Estimated by a model fitted to DFT

surrogate r2SCAN+rVV10 gives Fm-3m ZrN(100) on Pm-3m TiRe(100) a separation work of 6.4 J m⁻².

surrogate r2SCAN+rVV10 predicts that the hexagonal ZrNi3(10-11)/tetragonal Nb3B2(100) interface has a separation work of 5.4 J m⁻².

surrogate r2SCAN+rVV10 predicts that TiN(001) on Li3PO4(010) (lithiophosphate structure) (remark: this method failed a lab check: a work of adhesion's change between two substrates) has an ideal work of separation (W_sep) of 0.7 J m⁻².

surrogate r2SCAN+rVV10 predicts that the cubic HfRu(111)/matlockite-type barium hydride bromide (001) interface (remark: this method failed a lab check: work of separation) has a separation work of 0.8 J m⁻².